Surrogate-model predictions

ML-estimated HSE06 gives the Sc-on-Si substitution and one Sr atom in place of a host Si atom on neighbouring sites in beta-Si3N4 an energy gain upon Sc_Si(-1) + Sr_Si(-2) → Sc_Si–Sr_Si(-3) of -0.97 eV.
ML-HSE06 gives substitutional Re on the W site adjacent to Fe at a site normally held by W in 2H-WS2 [P63/mmc] a pair binding energy for a Fermi level at the valence band's top of 0.01 eV.
surrogate HSE06 predicts that Ga substituting for In and substitutional Ca on the In site on neighbouring sites in bixbyite In2O3 has a pair binding energy at total charge 0 of 0.36 eV.
estimated HSE06 predicts that a complex of phosphorus substituting for germanium and a nitrogen interstitial in germanium has a binding energy in the neutral charge state of 1.12 eV.
ML-predicted HSE06 gives Hf replacing a Ga atom paired with a Cu_i interstitial in wurtzite GaN [P63mc] a binding energy (positive if they attract) (Hf_Ga(+1) + Cu_i(+1) → Hf_Ga–Cu_i(+2)) of -0.22 eV.
estimated HSE06 predicts that Li occupying one Zr site directly beside substitutional Ca on the Zr site in monoclinic ZrO2 has a binding energy in the neutral charge state of 1.22 eV.
ML-DFT-HSE06 predicts that a pair made of interstitial fluorine and vanadium substituting for germanium in zinc-blende Si0.5Ge0.5 (an ordered alloy) has a binding energy (positive if they attract) (Fermi level at mid-gap) of 0.87 eV.
ML-HSE06 gives P replacing a C atom paired with substitutional S on the Si sublattice in beta-SiC a charge-conserving binding energy for P_C(+1) + S_Si(+1) → P_C–S_Si(+2) of -0.13 eV.
ML-predicted HSE06 gives the nearest-neighbour configuration of one C atom in place of a host Mg atom and one Al atom in place of a host Mg atom in MgO [Fm-3m] an energy gain upon Al_Mg(+1) + C_Mg(+2) → Al_Mg–C_Mg(+3) of -0.15 eV.
ML-estimated HSE06 predicts that the Zn-on-O substitution directly beside Fe at a site normally held by In in crystalline InGaZnO4, with Ga and Zn ordered in rows has a binding energy associated with Fe_In(0) + Zn_O(+1) → Fe_In–Zn_O(+1) of 1.52 eV.
ML-predicted HSE06 predicts that the Cd_Si-C_i complex in α-quartz SiO2 has a binding energy (positive if they attract) (Cd_Si(-2) + C_i(-2) → Cd_Si–C_i(-4)) of -1.72 eV.
ML-estimated HSE06 predicts that an extra, interstitial lithium atom beside lithium in place of one hafnium atom in m-HfO2 has an energy lowering upon pairing, Li_Hf(+1) + Li_i(+1) → Li_Hf–Li_i(+2) of 0.49 eV.
ML-predicted HSE06 gives Nb replacing an Al atom paired with a H interstitial in wurtzite AlN [P63mc] a complex binding energy for total charge +3 of -0.95 eV.
surrogate HSE06 predicts that C on O's site next to Zn on Be's site in wurtzite BeO has a charge-conserving binding energy for C_O(+2) + Zn_Be(0) → C_O–Zn_Be(+2) of 1.27 eV.
surrogate HSE06 gives a nearest-neighbor pair of tungsten at a zirconium site and a germanium atom occupying a hafnium site in Hf0.5Zr0.5O2 in hafnia's polar orthorhombic form, with Hf and Zr in alternate (001) planes a binding energy (positive if they attract) (Ge_Hf(-2) + W_Zr(0) → Ge_Hf–W_Zr(-2)) of 0.15 eV.
ML-predicted HSE06 predicts that the C_Ca substitutional defect adjacent to substitutional Ca on the F site in CaF2 [Fm-3m] has a binding energy (positive if they attract) (C_Ca(-4) + Ca_F(-1) + e⁻ → C_Ca–Ca_F(-6)) of 2.98 eV.